- Fm-3m platinum(100) deposited on Fm-3m potassium hexafluorosilicate (111): ML-r2SCAN+rVV10 (remark: this method failed a lab check) interfacial work of separation 0.3 J m-2
- R-3m PtCoO2(0001) on I-42d MgGeP2(101): ML-r2SCAN+rVV10 (remark: this method failed a lab check) interfacial work of separation 4.0 J m-2